Estimated by a model fitted to DFT

* beta-Si3N4 (space group P63/m), B at a site normally held by Si in the first coordination shell of an extra Li atom between lattice sites: ML-HSE06 (remark: shallow levels aren't counted) transition level above valence band (+1/0) 0.15 eV